# ML estimates for real and hypothetical materials

We ran ML-r²SCAN on CsHgScF6 (P6_3) and found that its static dielectric constant is 8.0.
When CoInZrS3 (Cmcm) is calculated with ML-r2SCAN and r2SCAN+rVV10, the static dielectric constant is 50.2.
When Fe2W3O11 (P2_1/c) is calculated with ML-r²SCAN, the static dielectric constant is 14.6.
When Ti3SnPb3O11 (P4_2/mnm) is calculated with ML-HSE, the static dielectric constant is 95.